ML-r2SCAN+rVV10 gives ScAg3Y2Te6 in C2/m a lattice contribution to the thermal conductivity at 300 K (directional average, single isotope per element, r2SCAN + BTE) of 0.60 W m⁻¹ K⁻¹. ML-r2SCAN+rVV10 predicts that a BaSr2As2(021) slab in Ibam has an IP of 2.81 eV.